| crystal | method | remark | Φ_Bn [eV] |
|---|---|---|---|
| β-TeO3(11-20) covered by orthorhombic Y3Ge4(001), coincidence cell 2 | ML-r2SCAN+rVV10 with HSE06 band edges | this method failed a lab check | -0.4 |
| Pmmn Ag3Sn(001) on Cc Cu2GeSe3(010) | ML-r2SCAN+rVV10 with HSE06 band edges | this method failed a lab check | 0.0 |